According to ML-r2SCAN+rVV10 with HSE06 band edges, hexagonal MoS2(0001) contacted by YB12(110) (remark: this method failed a lab check) has an electron barrier of 0.53 eV.

At the ML-r2SCAN+rVV10 with HSE06 band edges level, HfO2(010) [Pbca] contacted by SrPd2(100) (remark: this method failed a lab check) shows an electron barrier of 1.74 eV.

At the ML-r2SCAN+rVV10 with HSE06 band edges level, AlGaN2(100) [wurtzite (11-20)] contacted by Ni3Se2(10-11) (remark: this method failed a lab check) shows an electron barrier of 2.10 eV.

According to ML-r2SCAN+rVV10 with HSE06 band edges, P63/mmc Ru(0001) on P-3m1 CaMg2Bi2(0001) (remark: this method failed a lab check) has an electron barrier of 0.23 eV.

According to ML-r2SCAN+rVV10 with HSE06 band edges, I4/mmm MoSi2(101) on I-42m Cu2CdGeTe4(001) (remark: this method failed a lab check) has an electron barrier of 0.13 eV.

At the ML-r2SCAN+rVV10 with HSE06 band edges level, P42/mnm TaO2(100) on R3m BaTiO3(11-20) (remark: this method failed a lab check) shows an electron barrier of 0.24 eV.

According to ML-r2SCAN+rVV10 with HSE06 band edges, K2PtCl4(111) contacted by MnGa(001) (remark: this method failed a lab check) has an electron barrier of 0.78 eV.

According to ML-r2SCAN+rVV10 with HSE06 band edges, Fm-3m PrH2(111) on P63/mmc Li3P(0001) (remark: this method failed a lab check; 4f levels left out) has an electron barrier of -0.19 eV.

At the ML-r2SCAN+rVV10 with HSE06 band edges level, Bi2GeO5(100) contacted by Pd3Te2(010) (remark: this method failed a lab check) shows an electron barrier of 0.71 eV.

According to ML-r2SCAN+rVV10 with HSE06 band edges, NdCuS2(011) contacted by Co2Al9(001) (remark: this method failed a lab check; 4f levels left out) has an electron barrier of 0.71 eV.

According to ML-r2SCAN+rVV10 with HSE06 band edges, Cu2ZnSnS4(100) contacted by LaS(100) (remark: this method failed a lab check) has an electron barrier of 0.47 eV.

According to ML-r2SCAN+rVV10 with HSE06 band edges, Fd-3m YRh2(111) on P4/nmm SnO(001) (remark: this method failed a lab check) has an electron barrier of -0.05 eV.